ML estimates for known or invented materials.

| crystal | space group | theory | elastic constant C11 [GPa] |
|---|---|---|---|
| CeGa | Pbcm, #57 | ML-r2SCAN meta-GGA | 91 |
| In2LaMg | Cmcm, #63 | ML-r2SCAN meta-GGA | 90 |
| GdMgSb | F-43m, #216 | ML-r2SCAN meta-GGA | 93 |
| Al2BMg6 | P-62m, #189 | ML-r2SCAN meta-GGA | 104 |
| Si4Sr3Tb2 | P41212, #92 | ML-r2SCAN meta-GGA | 102 |
| As3Na5Sn | P21/c, #14 | ML-r2SCAN meta-GGA | 53 |
| AgF20UV4 | P-4m2, #115 | ML-r2SCAN meta-GGA | 75 |
| BiGa4Sb3 | P-4m2, #115 | ML-r2SCAN meta-GGA | 95 |
| Ba4Ga3GeIr44 | I-43m | ML-r2SCAN meta-GGA | 407 |
| BiCuSe3 | C2/m | ML-r2SCAN+rVV10 | 53 |
| NaSr3AsO6 | R-3c | ML-r2SCAN meta-GGA | 191 |
| RaSiO3 | R-3m | ML-r2SCAN meta-GGA | 250 |
| Ag3Al2Os8Sc23 | P63/mmc, #194 | ML-r2SCAN meta-GGA | 150 |
| BaPbFeNbO6 | Aem2 | ML-r2SCAN+U | 244 |
| ordered Ba0.5Ca0.5CuSn2 | Amm2, #38 | ML-r2SCAN meta-GGA | 93 |
| La2Ni2O5 | C2/c, #15 | ML-r2SCAN meta-GGA | 209 |
| HgInSeBr | P3m1 | ML-r2SCAN+rVV10 | 46 |
| Al8Sb4Tm | I4/mmm, #139 | ML-r2SCAN meta-GGA | 118 |
| Ni4P3 | P4/mmm | ML-r2SCAN meta-GGA | 254 |
| YSe2 | P63mc | ML-r2SCAN+rVV10 | 80 |
| K2Ni2O6Te | C2/m, #12 | ML-r2SCAN+U and HSE06 | 209 |
| Mo5Nb3Pd2Rh2Y4 | R3m, #160 | ML-r2SCAN meta-GGA | 247 |
| Au2Bi4LaPt | P4mm, #99 | ML-r2SCAN+rVV10 | 103 |
| H15K8V5 | Fd-3, #203 | ML-r2SCAN meta-GGA | 43 |
| Co2InLa8 | C2/m, #12 | ML-r2SCAN meta-GGA | 49 |
| Ti6FeB4Pb4O23 | C2/m | ML-r2SCAN+U | 205 |
| Sr4Sn2Rh2C7N6 | P1 | ML-r2SCAN meta-GGA | 83 |
| PdV2Ge | Ama2 | ML-r2SCAN meta-GGA | 266 |
| Al10Co2CuRh2Sr | P3m1, #156 | ML-r2SCAN meta-GGA | 211 |
| CaH2 | Pnma | ML-r2SCAN meta-GGA | 92 |
| Cu16Pd9Pt8Rh3 | Fm-3m, #225 | ML-r2SCAN meta-GGA | 255 |
| AlSbZr2 | P63/mmc, #194 | ML-r2SCAN meta-GGA | 156 |